Estimates for ideal, clean interfaces

Pm-3m NbO(110) on Pm-3m SrTl(100); ML-r²SCAN+rVV10; W_sep: 1.61 J m⁻²
CaAg (001)/HfTe2 (0001) junction; ML-r²SCAN+rVV10; W_sep: 1.04 J m⁻²
Pna21 ZnSiN2(010) on Cmcm MgTi2O5(110); ML-r²SCAN+rVV10; W_sep: 2.08 J m⁻²
YGe (111)/Mg (0001) junction; ML-r²SCAN+rVV10; W_sep: 1.27 J m⁻²
TiO (201)/SrS (100) junction; ML-r²SCAN+rVV10 (remark: this method failed a lab check: work of separation); W_sep: 1.16 J m⁻²
Pmmn Cu3Al(100) on Pnma PtGe(101); ML-r²SCAN+rVV10; W_sep: 2.83 J m⁻²
Im-3m Na(100) on P63/mmc Ti2AlN(0001); ML-r²SCAN+rVV10; W_sep: 1.44 J m⁻²
NdOBr (001)/IrAs3 (100) junction; ML-r²SCAN+rVV10; W_sep: 0.29 J m⁻²
CdAs2O6 (10-10)/cubic C (100) junction; ML-r²SCAN+rVV10; W_sep: 2.95 J m⁻²
Fm-3m Xe(111) on Pnma Ca3SiO(110); ML-r²SCAN+rVV10; W_sep: 0.17 J m⁻²
ZnAl2O4 (100)/MgS (100) junction; ML-r²SCAN+rVV10; W_sep: 1.4 J m⁻²
Ru (10-10)/Pd7Se2 (10-1) junction; ML-r²SCAN+rVV10; W_sep: 3.78 J m⁻²
Im-3m W(100) on R-3m MgCN2(01-12); ML-r²SCAN+rVV10 (remark: this method failed a lab check: work of separation); W_sep: 2.12 J m⁻²
Hf2Si (001)/AuZn (110) junction; ML-r²SCAN+rVV10; W_sep: 3.72 J m⁻²
CoSi (111)/AlN (0001)B junction; ML-r²SCAN+rVV10 (remark: this method failed a lab check: work of separation); W_sep: 2.87 J m⁻²
Ti5Se4 (100)/Ac (111) junction; ML-r²SCAN+rVV10; W_sep: 1.25 J m⁻²
tetragonal PbTiO3 (210)/AlAs (110) junction; ML-r²SCAN+rVV10; W_sep: 1.23 J m⁻²
TaNi2 (110)/Nb2B3 (010) junction; ML-r²SCAN+rVV10; W_sep: 4.4 J m⁻²
P3221 SiO2(10-10) on Pnma SrSnO3(010); ML-r²SCAN+rVV10; W_sep: 2.55 J m⁻²
CrSi2 (10-10)/tetragonal BaTiO3 (210) junction; ML-r²SCAN+rVV10; W_sep: 1.98 J m⁻²
K3AuO (110)/B6P (10-11) junction; ML-r²SCAN+rVV10; W_sep: 0.68 J m⁻²
Ca4Bi2O (001)/MgTa2O6 (100) junction; ML-r²SCAN+rVV10; W_sep: 0.97 J m⁻²
P4/mcc NbTe4(100) on Pm-3m PrHg(110); ML-r²SCAN+rVV10; W_sep: 1.49 J m⁻²
Pm-3m TiRe(100) on Fm-3m CdO(100); ML-r²SCAN+rVV10 (remark: this method failed a lab check: work of separation); W_sep: 3.21 J m⁻²